Estimated by a model fitted to DFT

* film of P6/mmm LaCu2 (0001) on P63/mmc Nb2GaC (0001): ML-predicted r²SCAN+rVV10 ideal work of separation (W_sep) 3.97 J/m²